amorphous Hf0.6Ba0.4O1.6 on GaN
functional: ML-r²SCAN with hybrid band edges
remark: a learned potential made the glass; this method failed a lab check
conduction band offset (CBO, Hf₀.₆Ba₀.₄O₁.₆ relative to GaN): 1.87 eV

interface of In₀.₁₈₇₅Al₀.₅Ga₀.₃₁₂₅N with InAlN (In fraction 0.0625), (0001) orientation, at the in-plane lattice constant of ZnO
functional: ML-HSE06 + SOC
remark: this method failed a lab check
conduction band step from In₀.₁₈₇₅Al₀.₅Ga₀.₃₁₂₅N to In₀.₀₆₂₅Al₀.₉₃₇₅N: 0.94 eV